1. glassy W63P37: ML-r²SCAN (remark: a learned potential made the glass) energy of formation from the elements 0.02 eV atom⁻¹